At the ML-r²SCAN level, FeIn2S4 in I-42m (at 300 K) shows a κ<sub>L</sub> (isotopically pure) of 8.4 W/m·K.

According to ML-r²SCAN, Ag<sub>5</sub>Pd in P-3m1 has a formation energy per atom of -0.04 eV atom⁻¹.

At the ML-r2SCAN, quasi-harmonic to first order level, Al<sub>9</sub>Ba<sub>3</sub>Pd<sub>2</sub> in Immm shows a r²SCAN orientation-averaged coefficient of linear thermal expansion at 300 K of 15.2 10⁻⁶/K.

According to ML-r2SCAN with HSE06's shift, amorphous Ti45Al28Si27 oxide (remark: a learned potential made the glass; this method failed a lab check) has a predicted Tauc gap of 4.33 eV.

At the ML-r²SCAN level, P<sub>2</sub>Rh<sub>4</sub>SSe in I-4m2 shows a formation energy per atom of -0.59 eV atom⁻¹.

According to ML-r²SCAN, a CdGe<sub>4</sub>Th<sub>5</sub>(10-14) slab in R3m has a work function Φ of 3.41 eV.

At the ML-r2SCAN+rVV10 level, BaO<sub>2</sub>Pb<sub>2</sub>S in P2<sub>1</sub>/m shows a lattice contribution to the thermal conductivity at 300 K (directional average, single isotope per element, r2SCAN + BTE) of 1.70 W/m·K.

At the ML-r²SCAN level, Li3Na in Pm-3m shows a bulk elastic modulus of 12.8 GPa.

According to ML-r²SCAN, In<sub>4</sub>RhYb in Cmcm has a rigidity modulus of 29.6 GPa.

At the ML-r²SCAN level, Al<sub>2</sub>Ge<sub>2</sub>Pr in P-3m1 shows a ρ(300 K) of 20.4 μΩ·cm.

According to ML-r2SCAN on a learned potential's paths, Si migration by the vacancy mechanism in V6CoSi in Pm-3 (path: the easiest) has an E<sub>m</sub> of 1.95 eV.

At the ML-r²SCAN level, Ba<sub>3</sub>Ta in contact with a-HfO<sub>2</sub>, with 4.5 O/nm² at the interface (remark: a learned potential made the glass) shows a W<sub>sep</sub> (unrelaxed) of 2.73 J m⁻².

At the ML-HSE06 with spin-orbit coupling level, strontium pyrosulfate (SrS<sub>2</sub>O<sub>7</sub>) in Pa-3 shows a predicted band gap of 7.59 eV.

According to ML-r²SCAN, a C<sub>3</sub>N<sub>8</sub>Sc<sub>5</sub>Ti<sub>5</sub>Zr(13-1) slab in Cm has an energy of hydrogen adsorption with the regularized-restored SCAN (r²SCAN) functional of -0.23 eV.

At the ML-r2SCAN+rVV10 level, CuPd(110) on top of calcium hexaboride-structured YB<sub>6</sub>(111) (remark: this method failed a lab check) shows an interfacial cleavage energy of 2.65 J m⁻².

According to ML-r2SCAN with HSE06 band edges, NiZn on a diamond(100) substrate (remark: this method failed a lab check) has an electron injection barrier of 4.52 eV.